Machine-learning estimates, not calculations

formula	method	remark	result
interface between Ba (110) and YTaO$_{4}$ (010)	ML-estimated r²SCAN+rVV10	this method failed a lab check: a work of adhesion's change between two substrates	work of interfacial separation per unit area 0.92 J m⁻²
Ru (0001) grown on TaGe$_{2}$ (10$\bar{1}$1)	ML-estimated r²SCAN+rVV10	-	interface separation energy 4.03 J m⁻²
V (100) grown on tetragonal MoO$_{2}$ (100)	ML-estimated r²SCAN+rVV10	-	interface separation energy 3.62 J m⁻²
Sc$_{2}$C (0001) grown on K$_{2}$SO$_{4}$ (100)	ML-estimated r²SCAN+rVV10	this method failed a lab check: work of separation	interface separation energy 0.47 J m⁻²
NdTe (100) grown on NdS$_{2}$ (100)	ML-estimated r²SCAN+rVV10	this method failed a lab check: work of separation	interface separation energy 0.85 J m⁻²
BiO$_{2}$ (100) grown on Ca$_{3}$Ti$_{2}$O$_{7}$ (110)	ML-estimated r²SCAN+rVV10	-	interface separation energy 0.9 J m⁻²
Pm-3m LiTl(110) on P6/mmm LaZn5(10-10)	ML-estimated r²SCAN+rVV10	-	interface separation energy 1.47 J m⁻²
MgPdF$_{6}$ (01$\bar{1}$2) grown on AlN (11$\bar{2}$0)	ML-estimated r²SCAN+rVV10	-	interface separation energy 2.21 J m⁻²
Pnma Cr3C2(001) on P63cm YInO3(10-10)	ML-estimated r²SCAN+rVV10	this method failed a lab check: work of separation	interface separation energy 2.34 J m⁻²
TaAs (001) grown on KTaO$_{3}$ (100)	ML-estimated r²SCAN+rVV10	this method failed a lab check: work of separation	interface separation energy 0.44 J m⁻²
ScAl$_{3}$ (110) grown on Hf (10$\bar{1}$1)	ML-estimated r²SCAN+rVV10	-	interface separation energy 3.42 J m⁻²
interface between RuAl (110) and YAlO$_{3}$ (001)	ML-estimated r²SCAN+rVV10	this method failed a lab check: a work of adhesion's change between two substrates	work of interfacial separation per unit area 1.74 J m⁻²
P63/mmc Ti2AlN(0001) on Fdd2 Sr3As4(010)	ML-estimated r²SCAN+rVV10	this method failed a lab check: work of separation	interface separation energy 2.94 J m⁻²
Al (110) grown on KErTe$_{2}$ (0001)	ML-estimated r²SCAN+rVV10	this method failed a lab check: work of separation	interface separation energy 0.24 J m⁻²
LuN (100) grown on TaON (100)	ML-estimated r²SCAN+rVV10	-	interface separation energy 1.45 J m⁻²
Ta$_{2}$Ni (211) grown on bcc W (110)	ML-estimated r²SCAN+rVV10	-	interface separation energy 5.42 J m⁻²